Ba2OsN4 in P21/m by ML-HSE06 hybrid DFT => predicted band gap 3.0 eV
RbGaSi7Ge12 in No. 1 by ML-GGA-PBEsol => shear modulus 46 GPa
In17Sb22Te61 glass by ML-r²SCAN+rVV10 (remark: a learned potential made the glass) => Young's modulus 23 GPa
SiLaOxNy glass (Si:La = 53:47, O:N = 80:20) by an ML model of a learned potential => density 4.7 g/cm³
amorphous Sn81Ni11Zn8 oxide by ML-r2SCAN meta-GGA (remark: a learned potential made the glass) => static dielectric constant 15
Ag8TiSe6 in No. 31, neutral Se monovacancy, Se-rich by ML-r2SCAN meta-GGA => formation energy 1.7 eV
Ge2BP in No. 122 by ML-r2SCAN meta-GGA => electronic permittivity 13
cubic ZnS(110) deposited on monoclinic La2SiO5(100) by ML-r²SCAN+rVV10 with HSE06 band edges => valence offset (film less substrate) 1.6 eV
Ba2GdNpSe6 in Fm-3m by ML-r2SCAN meta-GGA => hole mass 1.1 m_e
1L-PtS2 supported on TaS2 by ML-r²SCAN+rVV10 => unrelaxed work of separation 0.3 J/m²
Fm-3m LaS(100) on Ia-3 Tm2O3(110) by ML-r²SCAN+rVV10 with HSE06 band edges (remark: this method failed a lab check; 4f levels left out) => electron barrier 1.0 eV
Sr4V2O9 in No. 1, (010) slab, from the bulk band edges by ML-r2SCAN meta-GGA => ionization potential 4.8 eV
La3Bi5O12 in P-1 by ML-r2SCAN meta-GGA => hole mass 6 m_e
Pd(001)/FeB-structured ZrSi(210) interface by ML-r²SCAN+rVV10 (remark: this method failed a lab check) => work of separation 4.4 J/m²
YIn15Ge3N20 in P212121 by ML-r2SCAN meta-GGA => electronic permittivity by r2SCAN 7.6
interface between Al3Mo and a-Al2O3 by ML-r2SCAN meta-GGA (remark: a learned potential made the glass) => unrelaxed work of separation 1.4 J/m²